ML-HSE gives thallium indium diselenide (TlInSe2) (R-3m) a high-frequency dielectric constant of 10.
ML-HSE gives NaCo2MoF9 (Pm-3m) a high-frequency dielectric constant of 2.2.
ML-r2SCAN+U and HSE06 gives Na2MnO2 (C2/c) a high-frequency dielectric constant of 3.1.
ML-HSE gives Mg6YRh(GaO3)6 (R-3) a high-frequency dielectric constant of 3.6.